Estimates for ideal, clean interfaces

ML-predicted r2SCAN+rVV10 gives the Sr-ended SrMoO$_{3}$(001)–Ga(010) interface (remark: this method has passed no lab check, and failed one on pairs that react) a separation work of 1.1 J m-2.
ML-predicted r2SCAN+rVV10 predicts that GaAs(110)/SrCN$_{2}$(11$\bar{2}$0) has an ideal work of separation (W$_{sep}$) of 0.82 J m-2.
ML-predicted r2SCAN+rVV10 gives CoGa$_{3}$(001)/TaRuSb(100) (remark: this method failed a lab check: work of separation) an ideal work of separation (W$_{sep}$) of 2.96 J m-2.
ML-predicted r2SCAN+rVV10 gives SrS(100)/Sr$_{3}$As$_{4}$(110) an ideal work of separation (W$_{sep}$) of 0.54 J m-2.
ML-predicted r2SCAN+rVV10 gives F-43m BeS(110) on Fm-3m HgF2(110) an ideal work of separation (W$_{sep}$) of 1.84 J m-2.
ML-predicted r2SCAN+rVV10 gives HfGeO$_{4}$(112)/BaZnOS(110) an ideal work of separation (W$_{sep}$) of 1.85 J m-2.
ML-predicted r2SCAN+rVV10 predicts that Hf$_{3}$Al$_{3}$C$_{5}$(0001)/Cu$_{2}$CdGeTe$_{4}$(110) (remark: this method failed a lab check: work of separation) has an ideal work of separation (W$_{sep}$) of 1.61 J m-2.
ML-predicted r2SCAN+rVV10 predicts that the MgTiO$_{3}$(10$\bar{1}$4)–Au(111) interface (remark: this method failed a lab check: a work of adhesion's change between two substrates) has a separation work of 0.68 J m-2.
ML-predicted r2SCAN+rVV10 gives VTc(100)/SrGa$_{4}$(103) an ideal work of separation (W$_{sep}$) of 3.49 J m-2.
ML-predicted r2SCAN+rVV10 gives I4/mmm In(001) on P63/mmc BaNiO3(11-20) (remark: this method failed a lab check: work of separation) an ideal work of separation (W$_{sep}$) of 1.42 J m-2.
ML-predicted r2SCAN+rVV10 predicts that SrNbO$_{3}$(010)/MgS(100) (remark: this method failed a lab check: work of separation) has an ideal work of separation (W$_{sep}$) of 0.99 J m-2.